Compound & Symmetry & Case & Functional & Remark & Ionization potential [eV] \\
\hline
Bi2C4O11 & C2/m & (40-3) surface, from the bulk band edges & ML-HSE06 & - & 7.99 \\
LiMg4Ru2H13 & P63/mmc & (10-11) surface, from the bulk band edges & ML-r²SCAN & - & 5.63 \\
triclinic C$_{2}$H$_{5}$KN$_{3}$O$_{3}$PSe$_{2}$(010) slab & P$\bar{1}$ & from the bulk band edges & ML-r2SCAN+rVV10 & - & 5.40 \\
monoclinic SrLa$_{2}$TiO$_{6}$(11$\bar{2}$) slab & P2$_{1}$/c & from the bulk band edges & ML-HSE06 & - & 6.22 \\
cubic ordered Ga$_{0.25}$Al$_{0.75}$P(110) slab & P$\bar{4}$3m & from the bulk band edges & ML-r²SCAN & - & 5.85 \\
orthorhombic LiHfSbS$_{4}$(103) slab & Imma & from the bulk band edges & ML-HSE06 & - & 5.48 \\
hexagonal Sr$_{3}$(BO$_{3}$)P(10$\bar{1}$3) slab & P6$_{3}$/mmc & from the bulk band edges & ML-r²SCAN & - & 3.06 \\
Al10CoSi6P12 & Pna21 & (010) surface, from the bulk band edges & ML-HSE06 & - & 5.48 \\
orthorhombic Y$_{4}$CrOSe$_{6}$(010) slab & Pmn2$_{1}$ & from the bulk band edges & ML-r²SCAN & - & 4.66 \\
triclinic MnFe(BO$_{3}$)$_{2}$(102) slab & P$\bar{1}$ & from the bulk band edges & ML-HSE06 & - & 7.67 \\
monoclinic Mg$_{2}$ZnO$_{3}$(131) slab & C2/m & from the bulk band edges & ML-HSE06 & - & 5.98 \\
rhombohedral Nd$_{4}$Ti$_{3}$SnO$_{14}$(0001) slab & R$\bar{3}$m & from the bulk band edges & ML-HSE06 & 4f levels left out & 7.09 \\
BaTiN2 & Pmmn & (100) surface, from the bulk band edges & ML-r²SCAN & - & 3.00 \\
Na16HfTi7N16 & C2/m & (001) surface, from the bulk band edges & ML-r²SCAN & - & 2.18 \\
triclinic Ni$_{3}$SnPd$_{3}$Pt$_{6}$O$_{20}$(01$\bar{2}$) slab & P$\bar{1}$ & from the bulk band edges & ML-HSE06 & - & 6.57 \\
hexagonal Nd$_{3}$MnAlO$_{7}$(10$\bar{1}$0) slab & P6$_{3}$ & from the bulk band edges & ML-HSE06 & 4f levels left out & 4.96 \\